CaYCuTe3 (space group R3m), temperature: 300 | ML-r2SCAN+rVV10 | mean lattice thermal conductivity with one isotope of each element at 300 K by the Boltzmann equation in r2SCAN 1.98 W/(m K)
Tl16Hg7TcTe16 (space group Pca21), temperature: 300 | ML-r2SCAN+rVV10 | mean lattice thermal conductivity with one isotope of each element at 300 K by the Boltzmann equation in r2SCAN 0.240 W/(m K)
Ag2Al2Te3Se (space group P-1) | ML-r2SCAN+rVV10 | mean lattice thermal conductivity with one isotope of each element at 300 K by the Boltzmann equation in r2SCAN 0.79 W/(m K)
SrSn2O3 (space group Pnma) | ML-r2SCAN+rVV10 | mean lattice thermal conductivity with one isotope of each element at 300 K by the Boltzmann equation in r2SCAN 4.1 W/(m K)
Zn10Te8SeS (space group Pmmn, orthorhombic) | ML-r2SCAN | mean lattice thermal conductivity with one isotope of each element at 300 K by the Boltzmann equation in r2SCAN 6.6 W/(m K)
CaGeV2O8 (space group P-3), at 300 K | ML-r2SCAN | isotopically pure lattice thermal conductivity 2.42 W/(m K)
MnSeO3 (manganese(II) selenite) (space group P21/c, monoclinic), absolute temperature 300 K | ML-r2SCAN+U | isotopically pure lattice thermal conductivity 1.34 W/(m K)
ZnI2 (space group Pbca), at 300 K | ML-r2SCAN+rVV10 | isotopically pure lattice thermal conductivity 0.46 W/(m K)
SbB3O6 (space group R3, rhombohedral), absolute temperature 300 K | ML-r2SCAN | isotopically pure lattice thermal conductivity 5.4 W/(m K)
Na6GaAs3 (space group P-1), temperature: 300 | ML-r2SCAN | mean lattice thermal conductivity with one isotope of each element at 300 K by the Boltzmann equation in r2SCAN 0.76 W/(m K)
CdBeGe2As4 (space group I-4), at 300 K | ML-r2SCAN+rVV10 | isotopically pure lattice thermal conductivity 14.2 W/(m K)
PbYCuS3 (space group Pnma), at 300 K | ML-r2SCAN | isotopically pure lattice thermal conductivity 0.83 W/(m K)
AgNiFTe4 (space group P21/c), at 300 K | ML-r2SCAN+U | isotopically pure lattice thermal conductivity 0.78 W/(m K)
TbMn2AsSe2 (space group I-4m2, tetragonal), absolute temperature 300 K | ML-r2SCAN | isotopically pure lattice thermal conductivity 3.9 W/(m K)
In4OCl11 (space group R3m), at 300 K | ML-r2SCAN+U | isotopically pure lattice thermal conductivity 0.71 W/(m K)
Ag2CdSiSe4 (space group I-42m, tetragonal) | ML-r2SCAN | mean lattice thermal conductivity with one isotope of each element at 300 K by the Boltzmann equation in r2SCAN 0.54 W/(m K)